# Surrogate-model predictions for real and hypothetical materials (not simulated directly)

Formula; Space group; Theory; Result
CsVCl3; P6_3/mmc; ML-r2SCAN+U+rVV10 and HSE06; electronic dielectric constant 3.00
Ba2OSe; Pmmn; ML-DFT (r2SCAN); electronic part of the relative permittivity at the r²SCAN level 4.49
RbCaDySe3; P2_1/m; ML-DFT (r2SCAN); electronic part of the relative permittivity at the r²SCAN level 4.78
NaMo2O4; C2/c; ML-hybrid DFT (HSE06); electronic dielectric constant 5.71